Surrogate-model predictions.

Calculations on Y₂NIn (P4₃32, no. 212) with ML-DFT (r2SCAN) yield a formation energy from the elements of -1.17 eV/atom.
Calculations on Mn₃GeO₄ (Pmn2₁, no. 31) with ML-r²SCAN+U yield a formation energy from the elements of -1.73 eV/atom.
Calculations on Mg2BAsN4 (Pc) with ML-DFT (r2SCAN) yield a formation energy from the elements of -0.74 eV/atom.
With ML-DFT (r2SCAN), we obtain for Lu₃Sb₅O₁₂ (Cmmm, no. 65) a formation energy from the elements of -2.33 eV/atom.
With ML-DFT (r2SCAN), we obtain for Ca2Mo7N10 (R-3m) a formation energy from the elements of -0.78 eV/atom.
Calculations on CaMnO(SeO₃) (P1̄, no. 2) with ML-r²SCAN+U yield a formation energy from the elements of -2.01 eV/atom.
Calculations on PuFeZn (P6̄2m, no. 189) with ML-DFT (r2SCAN) yield a formation energy from the elements of -0.05 eV/atom.
With ML-DFT (r2SCAN), we obtain for Sc2P3N7 (P-421m) a formation energy from the elements of -1.17 eV/atom.
Calculations on Ca₂AuZn₂P₃ (P6₃/mmc, no. 194) with ML-DFT (r2SCAN) yield a formation energy from the elements of -0.88 eV/atom.
With ML-r²SCAN+U, we obtain for Cu₈Pd₃O₁₁ (P1̄, no. 2) a formation energy from the elements of -0.72 eV/atom.
With ML-r²SCAN+rVV10, we obtain for Rb₂ZrBr₄F₂ (I4/mmm, no. 139) a formation energy from the elements of -2.47 eV/atom.
Calculations on Y₅Sb₄S (Immm, no. 71) with ML-r²SCAN+rVV10 yield a formation energy from the elements of -1.57 eV/atom.
With ML-DFT (r2SCAN), we obtain for Gd₃VO₆ (Cmc2₁, no. 36) a formation energy from the elements of -3.46 eV/atom.
Calculations on YAg4Sn3Te8 (R-3m) with ML-DFT (r2SCAN) yield a formation energy from the elements of -0.39 eV/atom.
With ML-DFT (r2SCAN), we obtain for Ni₄Ge₂Pt₂Au (Pc, no. 7) a formation energy from the elements of -0.20 eV/atom.
With ML-DFT (r2SCAN), we obtain for Ga₈Sb₇N (F4̄3m, no. 216) a formation energy from the elements of -0.09 eV/atom.